Estimates, from a fitted model

For each compound: ML-estimated bulk modulus K [GPa]; ML-estimated Debye temperature [kelvin]; ML-estimated nanoindentation hardness [GPa]; ML-estimated volume per atom [Å³]
Gd-Mn-Al compound GdMn6Al6 [No. 191]: 106 489 7.3 15.08
magnesium aluminum silver oxide MgAl4Ag6O10: 150 400 7.2 11.91
Ag7S4: 67 178 0.270 18.97
Te2Pd0.96Ni0.04: 64 207 1.78 24.0
FeGe2AuO7: 78 343 6.6 13.11
GdInS3: 75 264 2.66 22.1
CePRh: 111 271 6.0 19.04
MnGa4CuTe4Se4: 44.0 216 2.52 26.6